Estimates from a network trained on simulations for known or invented materials (not calculations).

We ran ML-r2SCAN+rVV10 on hexagonal KNF6·3H2O (P63mc) and found that its bulk modulus is 19.7 GPa. We ran ML-r2SCAN+rVV10 on RbBBr4 (P42/mnm) and found that its bulk modulus is 12.2 GPa. When CoSbO (Pmn21) is calculated with ML-r2SCAN, the bulk modulus is 104 GPa. We ran ML-r2SCAN+rVV10 on Cs3AgSe2 (R-3c) and found that its bulk modulus is 15.1 GPa.